Surrogate-model predictions

1. rhombohedral aluminum oxide Al₂O₃ (space group R-3c), Ta hopping between interstitial positions, corundum, +1 charge state: estimated DFT (r2SCAN) migration barrier 2.78 eV
2. cubic cadmium telluride CdTe (space group F-43m), Br hopping between interstitial positions, zinc-blende, -1 charge state: ML-estimated hybrid DFT (HSE06) migration barrier 0.83 eV
3. monoclinic zirconium oxide ZrO₂ (space group P2₁/c), N hopping between interstitial positions, monoclinic, +5 charge state: ML-DFT (r2SCAN) migration barrier 1.51 eV
4. tetragonal strontium titanium oxide SrTiO₃ (space group I4/mcm), F hopping between interstitial positions, tetragonal, +1 charge state: ML-hybrid DFT (HSE06) migration barrier 2.27 eV
5. cubic gallium phosphide GaP (space group F-43m), Br hopping between interstitial positions, zinc-blende, -1 charge state: ML-DFT (r2SCAN) migration barrier 0.92 eV
6. cubic yttrium oxide Y₂O₃ (space group Ia-3), vacancy-assisted diffusion of substitutional Li on Y sites, bixbyite, -5 charge state: ML-hybrid DFT (HSE06) migration barrier 1.98 eV
7. cubic SiC (space group F-43m), vacancy-assisted diffusion of substitutional Hf on Si sites, 3C, +2 charge state: estimated DFT (r2SCAN) migration barrier 5.85 eV
8. cubic zinc sulfide ZnS (space group F-43m), Pd hopping between interstitial positions, zinc-blende, neutral: surrogate hybrid DFT (HSE06) migration barrier 0.64 eV